BaMg2RuSc [P4/mmm] | ML-r²SCAN | imaginary dielectric function ε_2 (interband only) at 1.5 eV: 10
GePSc2 [Cmcm] | ML-r²SCAN | imaginary dielectric function ε_2 (interband only) at 1.5 eV: 13
Ga16Ru3Sc4 [P4/mmm] | ML-r²SCAN | imaginary dielectric function ε_2 (interband only) at 1.5 eV: 28
PdZnZr [P-62m] | ML-r²SCAN | imaginary dielectric function ε_2 (interband only) at 1.5 eV: 21
CdCoCrCu [F-43m] | ML-r²SCAN | imaginary dielectric function ε_2 (interband only) at 1.5 eV: 27
Ag2Gd2InTb2Tl [R-3m] | ML-r²SCAN | imaginary dielectric function ε_2 (interband only) at 1.5 eV: 21
CP3S3Ti8 [R-3m] | ML-r²SCAN | imaginary dielectric function ε_2 (interband only) at 1.5 eV: 25
AgAsTa [Pnma] | ML-r²SCAN | imaginary dielectric function ε_2 (interband only) at 1.5 eV: 19
Pt2SbY2 [Immm] | ML-r²SCAN | imaginary dielectric function ε_2 (interband only) at 1.5 eV: 19
Sc3Au4Ge4 [Immm] | ML-r²SCAN | imaginary dielectric function ε_2 (interband only) at 1.5 eV: 23
AlFe2GaNi4 [P4/mmm] | ML-r²SCAN | imaginary dielectric function ε_2 (interband only) at 1.5 eV: 15
ordered Mg0.5Hg0.25Cd0.25 [Fm-3m] | ML-r²SCAN | imaginary dielectric function ε_2 (interband only) at 1.5 eV: 20
Co13Pt8Si4Ti2 [P4mm] | ML-r²SCAN | imaginary dielectric function ε_2 (interband only) at 1.5 eV: 35
Au4CrHf2Pd2Pt11 [Pmmn] | ML-r²SCAN | imaginary dielectric function ε_2 (interband only) at 1.5 eV: 34
YCrGe [I41md] | ML-r²SCAN | imaginary dielectric function ε_2 (interband only) at 1.5 eV: 18
MnTiGa2 [P4/mmm] | ML-r²SCAN | imaginary dielectric function ε_2 (interband only) at 1.5 eV: 21